Surrogate-model predictions

ZrAl₃(001) (I4/mmm)/YMg(100) (Pm-3m) junction
functional: ML-estimated r2SCAN+rVV10
work of separation per unit area: 2.69 J/m^2

Ba₂PdF₆(100) (Cmce)/PbTiO₃(100) (Pm-3m) junction
functional: ML-estimated r2SCAN+rVV10
work of separation per unit area: 1.46 J/m^2

TiB₂(0001) (P6/mmm)/Pd₂Si(0001) (P-62m) junction
functional: ML-estimated r2SCAN+rVV10
work of separation per unit area: 4.35 J/m^2

I4/mcm Mo2B(001) on I4/mmm Mn3Ga(001)
functional: ML-estimated r2SCAN+rVV10
work of separation per unit area: 5.13 J/m^2

La(111) (Fm-3m)/In₂Ge₂O₇(010) (C2/m) junction
functional: ML-estimated r2SCAN+rVV10
remark: this method failed a lab check: work of separation
work of separation per unit area: 3.32 J/m^2

Fe₂B(101) (I4/mcm)/BaZrN₂(001) (P4/nmm) junction
functional: ML-estimated r2SCAN+rVV10
remark: this method failed a lab check: work of separation
work of separation per unit area: 1.01 J/m^2

VB(010) (Cmcm)/VIr₃(100) (Pm-3m) junction
functional: ML-estimated r2SCAN+rVV10
work of separation per unit area: 6.59 J/m^2

Pm-3m Pd3Sn(100) on R-3m NaTmS2(10-14)
functional: ML-estimated r2SCAN+rVV10
remark: this method failed a lab check: work of separation
work of separation per unit area: 1.69 J/m^2

Pt(111) deposited on lithiophosphate-type Li₃PO₄(110)
functional: ML-estimated r2SCAN+rVV10
remark: this method failed a lab check: a work of adhesion's change between two substrates
interface separation energy: 0.69 J/m^2

Na(100) (Im-3m)/CuAl(001) (C2/m) junction
functional: ML-estimated r2SCAN+rVV10
work of separation per unit area: 1.39 J/m^2

LaZn(110) (Pm-3m)/TiRu(111) (Pm-3m) junction
functional: ML-estimated r2SCAN+rVV10
work of separation per unit area: 3.55 J/m^2

WC(10-11) (P-6m2)/BiTi₈O₇(010) (Cmmm) junction
functional: ML-estimated r2SCAN+rVV10
work of separation per unit area: 3.87 J/m^2

CuAu₃(110) (Pm-3m)/BiInO₃(100) (Pna2₁) junction
functional: ML-estimated r2SCAN+rVV10
remark: this method failed a lab check: work of separation
work of separation per unit area: 1.45 J/m^2

Ni₅Ge₃(100) (C2)/Cu(110) (Fm-3m) junction
functional: ML-estimated r2SCAN+rVV10
work of separation per unit area: 3.27 J/m^2

TiAl(101) (P4/mmm)/SmRh(110) (Pm-3m) junction
functional: ML-estimated r2SCAN+rVV10
work of separation per unit area: 3.04 J/m^2

W₅Si₃(110) (I4/mcm)/Po(100) (Pm-3m) junction
functional: ML-estimated r2SCAN+rVV10
work of separation per unit area: 2.02 J/m^2